the AlGaN₂(110) [Pmc2₁] [wurtzite (10-10)]/MnPS₃(001) [C2/m] interface, fit 2 was studied in ML-r2SCAN+rVV10 with HSE06 band edges, where its band offset VBM(film) − VBM(substrate) equals 0.3 eV. Within ML-r2SCAN+rVV10, glassy Bi₀.₇₃Zr₀.₂Ta₀.₀₇O₁.₆₇ (remark: a learned potential made the glass) is found to have an E-modulus of 56 GPa. Within ML-r2SCAN+rVV10, HgBe₃Se₄ (Pmn2₁, No. 31) is found to have a bulk modulus B0 of 73 GPa. Within ML-DFT-HSE06, K4BaV2S8 (Ibam) is found to have an estimated band gap Eg of 2.3 eV.